{"formula": "tetragonal Ba2ZrS4 (001)/orthorhombic GdAlO3 (100) heterointerface", "xc": "ML-r²SCAN+rVV10 with HSE06 band edges", "remark": "4f levels left out", "valence band offset of Ba2ZrS4 with respect to GdAlO3 [eV]": 2.0}
{"formula": "Co2TaN3", "sg": "Cmc2_1, #36", "xc": "ML-r2SCAN", "rigidity modulus [GPa]": 41}